Estimates from a network trained on simulations for materials that may not exist (not first-principles results).

Q: What does ML-r2SCAN meta-GGA give for monoclinic Ti$_{6}$Mo$_{3}$RhC$_{6}$ (space group C2/m, monoclinic)?
A: The rigidity modulus is 132 GPa.

Q: What does ML-r2SCAN meta-GGA give for triclinic Mg$_{4}$SiN$_{4}$ (space group P$\bar{1}$, triclinic)?
A: The rigidity modulus is 86 GPa.